Estimates for ideal, clean interfaces

cubic VRh₃(100)/rhombohedral LaCuO₃(011̄2) interface; ML-r²SCAN+rVV10; interface separation energy 5.72 J m-2
Pnnm CrB4(101) on Fd-3m C(100); ML-r²SCAN+rVV10 (remark: this method failed a lab check: work of separation); interface separation energy 5.77 J m-2
P63/mmc Sr(10-10) on R-3m Y2C(0001); ML-r²SCAN+rVV10; interface separation energy 1.12 J m-2
Au(111) on top of N-terminated Ti₃AlN(001); ML-r²SCAN+rVV10 (remark: this method has passed no lab check, and failed one on pairs that react); work of interfacial separation per unit area 2.57 J m-2
cubic Th(100)/cubic Mo₃Si(111) interface; ML-r²SCAN+rVV10; interface separation energy 3.63 J m-2
tetragonal CoPt(101)/rhombohedral RbDyO₂(0001) interface; ML-r²SCAN+rVV10 (remark: this method failed a lab check: work of separation); interface separation energy 0.48 J m-2
tetragonal MnPt(110)/cubic Mo(111) interface; ML-r²SCAN+rVV10; interface separation energy 3.9 J m-2
tetragonal LaSF(001)/orthorhombic LaYO₃(100) interface; ML-r²SCAN+rVV10; interface separation energy 1.02 J m-2
Fm-3m Au(111) on Fm-3m Pd(111); ML-r²SCAN+rVV10; interface separation energy 2.92 J m-2
Pd(111) on top of Ta₂B(101); ML-r²SCAN+rVV10 (remark: this method has passed no lab check, and failed one on pairs that react); work of interfacial separation per unit area 4.91 J m-2
tetragonal Nb₃Si(100)/cubic LiTl(110) interface; ML-r²SCAN+rVV10; interface separation energy 1.93 J m-2
cubic LuIr₂(100)/tetragonal Zr₃Si(100) interface; ML-r²SCAN+rVV10; interface separation energy 4.52 J m-2
cubic Al(111)/cubic YPt₂(111) interface; ML-r²SCAN+rVV10; interface separation energy 3.82 J m-2
cubic CuAu₃(111)/trigonal BaZnO₂(0001) interface; ML-r²SCAN+rVV10 (remark: this method failed a lab check: work of separation); interface separation energy 0.93 J m-2
cubic Ti₂C(110)/cubic UO₃(110) interface; ML-r²SCAN+rVV10 (remark: this method failed a lab check: work of separation); interface separation energy 4.02 J m-2
Cu(001) on top of Al₂SiO₅(001); ML-r²SCAN+rVV10 (remark: this method failed a lab check: a work of adhesion's change between two substrates); work of interfacial separation per unit area 0.83 J m-2
cubic InTe(100)/cubic CdSe(100) interface; ML-r²SCAN+rVV10 (remark: this method failed a lab check: work of separation); interface separation energy 0.57 J m-2
Fd-3m HfW2(111) on Pm-3m PdCu3(110); ML-r²SCAN+rVV10; interface separation energy 4.55 J m-2
W(110) on top of Al-terminated AlB₂(0001); ML-r²SCAN+rVV10 (remark: this method has passed no lab check, and failed one on pairs that react); work of interfacial separation per unit area 4.87 J m-2
P-6m2 LiPd(10-11) on Pm-3m Ca3SnO(110); ML-r²SCAN+rVV10 (remark: this method failed a lab check: work of separation); interface separation energy 1.19 J m-2
TiSi₂(001) [Cmcm]/tetragonal MgSiAs₂(110) interface; ML-r²SCAN+rVV10 (remark: this method failed a lab check: work of separation); interface separation energy 1.25 J m-2
monoclinic Cu₆Sn₅(100)/cubic YB₆(110) interface; ML-r²SCAN+rVV10; interface separation energy 1.8 J m-2
orthorhombic CoB(001)/hexagonal Cd(0001) interface; ML-r²SCAN+rVV10; interface separation energy 2.42 J m-2
cubic Pd(110)/tetragonal Cu₂S(100) interface; ML-r²SCAN+rVV10 (remark: this method failed a lab check: work of separation); interface separation energy 1.93 J m-2
tetragonal YSi₂(103)/tetragonal K₂HgO₂(001) interface; ML-r²SCAN+rVV10 (remark: this method failed a lab check: work of separation); interface separation energy 0.33 J m-2
tetragonal CuAu(001)/tetragonal BaSrTi₂O₆(110) [perovskite (100)] interface; ML-r²SCAN+rVV10 (remark: this method failed a lab check: work of separation); interface separation energy 2.19 J m-2
Pm-3m ScAl3(100) on Fdd2 Y3Ge5(001); ML-r²SCAN+rVV10; interface separation energy 2.55 J m-2
orthorhombic Cu₃Al(021)/trigonal Ge₂As₂Te₅(0001) interface; ML-r²SCAN+rVV10 (remark: this method failed a lab check: work of separation); interface separation energy 0.99 J m-2
orthorhombic NiSb₂(010)/tetragonal Cu₂CdSnTe₄(101) interface; ML-r²SCAN+rVV10 (remark: this method failed a lab check: work of separation); interface separation energy 0.69 J m-2
hexagonal YCu₅(101̄0)/cubic Cs₂TeBr₆(100) interface; ML-r²SCAN+rVV10 (remark: this method failed a lab check: work of separation); interface separation energy 0.42 J m-2
I4/mcm Zr2Ni(211) on Fm-3m PbTe(110); ML-r²SCAN+rVV10 (remark: this method failed a lab check: work of separation); interface separation energy 1.84 J m-2
orthorhombic HfSi(210)/orthorhombic NiSi(001) interface; ML-r²SCAN+rVV10; interface separation energy 3.27 J m-2